Note: every value here is a machine-learned estimate of the named method's result; none was calculated or measured. Some random noise has been added.

Using ML-estimated r2SCAN, we find that the interfacial dopant segregation energy for the Hf_i defect at the La/Si(001) interface (remark: an idealized interface) is -1.69 eV.
Here the segregation energy per dopant atom for an interface between Y5Ge3 (Mn5Si3 type) and Si(111) containing one Ag atom in an interstitial position (remark: an idealized interface) is given by ML-estimated r2SCAN as about -2.3 eV.
In the case of vanadium at an interstitial site next to substitutional Ba on the Ti site in SrTiO3, the neutral binding energy (referenced to the two isolated neutral defects, positive if pairing is favoured) from ML-estimated HSE06 is 5.14 eV.
The ML-estimated r2SCAN result for the relaxed separation energy per unit area of the Cu(111)/Sr-ended cubic perovskite-type SrMoO3(001) interface with Al at an areal density of 7.6 nm^-2 (remark: not checked against measurements) is 1.8 J/m².
As for a substitutional Mg atom at the buried interface of Ru2Si (Co2Si type)-covered Ge(110) (remark: an idealized interface), the segregation energy (minimum dopant energy over interface sites minus its energy within the semiconductor) with ML-estimated r2SCAN comes out at -1.51 eV.
As for the 1NN complex of an interstitial Ag atom with Be occupying one Si site in SiGe, ordered as zinc blende (the real alloy is random), the binding energy (separated minus paired, all defects neutral) with ML-estimated HSE06 comes out at 1.9 eV.
Turning to a complex of the Cl interstitial and O at a site normally held by Se at nearest-neighbour separation in zinc-blende ZnSe, the ML-estimated HSE06 binding energy (neutral pair relative to its separate neutral parts, positive if bound) amounts to 2.4 eV.
We report the ML-estimated r2SCAN+rVV10 relaxed adhesion energy (work per area to split the interface, minimized over which surface keeps the impurity) for AgMg(110) on Mg-ended MgB2(0001) (aluminium diboride structure) with H at an areal density of 3.3 nm^-2 trapped beneath the film (remark: this method has passed no lab check, and failed one on pairs that react) as 1.9 J/m2.
The ML-estimated HSE06 number for the pair binding energy (neutral charge states, negative if unbound) of Zr on the Ca sublattice immediately neighbouring P substituting for F in CaF2 (Fm-3m) is 3.9 eV.
The ML-estimated HSE06 data give the defect binding energy (pair and separate parts all uncharged, positive means bound) for the V_Si defect and one Re atom in place of a host Si atom on neighbouring sites in 3C-SiC as 1.4 eV.
Q: What is the ML-estimated r2SCAN+rVV10 relaxed separation energy per unit area for the Ir(001)/B-type pentoxide-type Ta2O5(110) junction incorporating 4.1e14 atoms/cm² of Cl (remark: this method failed a lab check: a work of adhesion's change between two substrates)? A: 0.6 J/m2.
For the interface between Ta(110) and Al2O3(11-20) (corundum structure) containing 5.6 atoms/nm² of F (remark: not checked against measurements), the relaxed adhesion energy (work per area to split the interface, minimized over which surface keeps the impurity) expected from ML-estimated r2SCAN is 1.7 J/m².
For a single W interstitial at an interface site in the Ti3Rh5/Si(111) stack (remark: an idealized interface), the interface segregation energy (lowest-energy interface site minus semiconductor bulk site) expected from ML-estimated r2SCAN is -2.16 eV.
The ML-estimated r2SCAN value of the segregation energy for interstitial Sc at the plane of contact between ZrSi and Ge(001) (remark: an idealized interface) is about -1.7 eV.
The segregation energy per atom (most stable interface position minus a position inside the semiconductor) that ML-estimated r2SCAN assigns to one P atom in place of a host Si atom placed at the Er-on-Si(001) interface (remark: an idealized interface) is -1.90 eV.
The predicted dopant segregation energy (positive if the dopant prefers the semiconductor interior to every interface site) for substitutional C on the Si site at the junction of Ni3Sn4 and Si(001) (remark: an idealized interface), using ML-estimated r2SCAN, is -1.11 eV.
Turning to W(110) bonded to Fe2P-type Pd2Si(0001) with H at an areal density of 12.5 nm^-2 in between (remark: this method has passed no lab check, and failed one on pairs that react), the ML-estimated r2SCAN+rVV10 interfacial work of separation amounts to 2.0 J/m².
Q: What is the ML-estimated r2SCAN interfacial work of separation (both surfaces relaxed, impurity retained by the one that binds it more strongly) for the TiN(001)/sinoite-type Si2N2O(110) interface with 8.7 atoms/nm² of F (remark: not checked against measurements)? A: 0.9 J/m2.
